Provenance: each value below was estimated by a machine-learned model emulating the named method, and none was calculated or measured. Some random noise has been added.

Question: For the Bi(0001)/baddeleyite-type ZrO2(001) boundary decorated with Cl at 2.00 monolayer coverage (remark: not checked against measurements), what is the work of adhesion (energy per area to part the interface into relaxed surfaces, leaving the impurity where the energy is lower) in estimated r2SCAN? Answer: 0.3 J/m2.
For Cu(111) bonded to YF3(010) (β-YF3 structure) with 1.3e15 atoms/cm² of F in between (remark: this method failed a lab check: a work of adhesion's change between two substrates), we find the estimated r2SCAN+rVV10 relaxed film-substrate work of separation to be 0.6 J/m².
Density functional theory with estimated r2SCAN+rVV10 puts the interfacial work of separation (both surfaces relaxed, impurity retained by the one that binds it more strongly) for Au(111) deposited over N at 9.8 atoms per nm² on Mo-ended Mo2B(001) (CuAl2 structure) (remark: this method has passed no lab check, and failed one on pairs that react) at about 1.07 J/m².
We report the estimated r2SCAN work of adhesion (energy per area to part the interface into relaxed surfaces, leaving the impurity where the energy is lower) for Re(0001) on Hf-ended SrHfO3(010) (orthorhombic perovskite structure) with Mn at a dose of 1.2e15 cm^-2 where the two meet (remark: not checked against measurements) as about 2.43 J/m².
For the impurity-modified work of separation of the Ca(001)/WC-ended ζ-Fe2N-type W2C(110) interface with 12.5 P atoms per square nanometre (remark: not checked against measurements), estimated r2SCAN yields about 1.8 J/m².
